Crystal & Theory & Remark & Valence-band offset (AgTaO$_3$ minus SrZrO$_3$) [eV] \\
\hline
AgTaO3/SrZrO3 on GdScO3(001) & an ML model of a dielectric-dependent hybrid + spin-orbit coupling & this method failed a lab check & 1.06 \\